Surrogate-model predictions

## antiperovskite Ti3InN (111) grown on monoclinic Ga4GeO8 (20-1)
ML-predicted r2SCAN+rVV10 results
remark: this method failed a lab check: work of separation
work of interfacial separation: 1.78 J m⁻²

## rhombohedral NaInSe2 (10-14) grown on fergusonite GdNbO4 (010)
ML-predicted r2SCAN+rVV10 results
work of interfacial separation: 0.41 J m⁻²

## Fm-3m Co2MnGa(111) on F-43m GaAs(111)A
ML-predicted r2SCAN+rVV10 results
remark: this method failed a lab check: work of separation
work of interfacial separation: 2.77 J m⁻²

## I4/mcm Mo5Si3(100) on P63/mmc Zn(10-10)
ML-predicted r2SCAN+rVV10 results
work of interfacial separation: 3.26 J m⁻²

## hexagonal VP (10-10) grown on SiC (100) (F-43m)
ML-predicted r2SCAN+rVV10 results
remark: this method failed a lab check: work of separation
work of interfacial separation: 4.49 J m⁻²

## L21 Co2FeAl (111) grown on xenotime TbPO4 (100)
ML-predicted r2SCAN+rVV10 results
remark: this method failed a lab check: work of separation
work of interfacial separation: 1.21 J m⁻²

## tetragonal Pt3Ge (101) grown on hexagonal HfB2 (0001)
ML-predicted r2SCAN+rVV10 results
work of interfacial separation: 5.71 J m⁻²

## cubic V3Sb (110) grown on fcc Pt (111)
ML-predicted r2SCAN+rVV10 results
work of interfacial separation: 6.28 J m⁻²